Approximate values from a learned model (not first-principles results).

[ML-HSE06+SOC] interface of Si₁₋ₓGeₓ (x = 0.9375) with gallium arsenide, (001) orientation, at the in-plane lattice constant of Si₀.₁₈₇₅Ge₀.₈₁₂₅ (remark: this method failed a lab check): valence-band offset (Si₀.₀₆₂₅Ge₀.₉₃₇₅ minus GaAs) = 0.52 eV